{"compound": "amorphous Sb36Al8Se42Te14", "method": "ML-r2SCAN+rVV10", "remark": "a learned potential made the glass", "Young's modulus [GPa]": 21.7}
{"compound": "amorphous Hf62Co38 oxynitride with 22% N", "method": "ML-r2SCAN+rVV10", "remark": "a learned potential made the glass", "Young's modulus [GPa]": 141}
{"compound": "amorphous Ge17As11Se72", "method": "ML-r2SCAN+rVV10", "remark": "a learned potential made the glass", "Young's modulus [GPa]": 13.3}
{"compound": "Si0.51Al0.49O0.82N0.62 glass", "method": "ML-r2SCAN+rVV10", "remark": "a learned potential made the glass", "Young's modulus [GPa]": 173}
{"compound": "Co83Al9Zr8 glass", "method": "ML-r²SCAN", "remark": "a learned potential made the glass; the modulus is about 15% above a fully relaxed glass's", "Young's modulus [GPa]": 147}
{"compound": "Nb2O5-TiO2-Al2O3 glass (molar ratio 70.5:21.4:8)", "method": "ML-r2SCAN+rVV10", "remark": "a learned potential made the glass", "Young's modulus [GPa]": 73}
{"compound": "Se92Nb4Te4 glass", "method": "ML-r2SCAN+rVV10", "remark": "a learned potential made the glass", "Young's modulus [GPa]": 12.6}
{"compound": "Te64Se29Sb7 glass", "method": "ML-r2SCAN+rVV10", "remark": "a learned potential made the glass", "Young's modulus [GPa]": 18.4}
{"compound": "BaO-Y2O3-HfO2 glass (molar ratio 65:22.7:12.3)", "method": "ML-r2SCAN+rVV10", "remark": "a learned potential made the glass", "Young's modulus [GPa]": 58}
{"compound": "Al46Ga30S21Te3 glass", "method": "ML-r2SCAN+rVV10", "remark": "a learned potential made the glass", "Young's modulus [GPa]": 77}
{"compound": "Sn73Co27 glass", "method": "ML-r²SCAN", "remark": "a learned potential made the glass; the modulus is about 15% above a fully relaxed glass's", "Young's modulus [GPa]": 55}
{"compound": "S56Se25As12Sb7 glass", "method": "ML-r2SCAN+rVV10", "remark": "a learned potential made the glass", "Young's modulus [GPa]": 12.7}
{"compound": "ZnO-TeO2-ZrO2 glass (molar ratio 65:18:17)", "method": "ML-r2SCAN+rVV10", "remark": "a learned potential made the glass", "Young's modulus [GPa]": 83}
{"compound": "Si0.75La0.25O0.51N0.91 glass", "method": "ML-r2SCAN+rVV10", "remark": "a learned potential made the glass", "Young's modulus [GPa]": 136}
{"compound": "amorphous Al43Si37Ta11B9 oxynitride with 12% N", "method": "ML-r2SCAN+rVV10", "remark": "a learned potential made the glass", "Young's modulus [GPa]": 106}
{"compound": "Si0.72B0.28O0.93N0.62 glass", "method": "ML-r2SCAN+rVV10", "remark": "a learned potential made the glass", "Young's modulus [GPa]": 111}
{"compound": "P2O5-Sc2O3 glass (molar ratio 54:46)", "method": "ML-r2SCAN+rVV10", "remark": "a learned potential made the glass", "Young's modulus [GPa]": 72}
{"compound": "ZrO2-HfO2-La2O3 glass (molar ratio 70.2:25.1:4.7)", "method": "ML-r2SCAN+rVV10", "remark": "a learned potential made the glass", "Young's modulus [GPa]": 134}
{"compound": "amorphous Si51Ba26Co23 oxynitride with 70% N", "method": "ML-r2SCAN+rVV10", "remark": "a learned potential made the glass", "Young's modulus [GPa]": 93}
{"compound": "Cu88Ti12 glass", "method": "ML-r²SCAN", "remark": "a learned potential made the glass; the modulus is about 15% above a fully relaxed glass's", "Young's modulus [GPa]": 94}
{"compound": "Co49Ti38B13 glass", "method": "ML-r²SCAN", "remark": "a learned potential made the glass; the modulus is about 15% above a fully relaxed glass's", "Young's modulus [GPa]": 150}
{"compound": "amorphous In60Zn17W13Te10 oxide", "method": "ML-r2SCAN+rVV10", "remark": "a learned potential made the glass", "Young's modulus [GPa]": 87}
{"compound": "H44N19Si37 glass (2.289 g/cc)", "method": "ML-r2SCAN+rVV10", "remark": "a learned potential made the glass", "Young's modulus [GPa]": 100}
{"compound": "Fe89B6Mo5 glass", "method": "ML-r²SCAN", "remark": "a learned potential made the glass; the modulus is about 15% above a fully relaxed glass's", "Young's modulus [GPa]": 150}